orthorhombic Zn₂SnO₄(001) [spinel (100)] covered by 1T-PtTe₂(0001) by ML-r2SCAN+rVV10 with HSE06 band edges (remark: this method failed a lab check) => p-type Schottky barrier 1.95 eV